Estimates, from a fitted model

# ML-estimated thermal conductivity [W/(cm K)]
BiNbS4 [P2/c, #13] 0.0134
As4Cd4Ge 0.0158
Al0.85In0.15P0.45Sb0.55 0.061
Cd2Cl10Mn3 0.0160
K5RbSe3 0.0185
CPt3 0.153
Al0.1Cd0.9O 0.0431
Se7Si2Y2 0.0152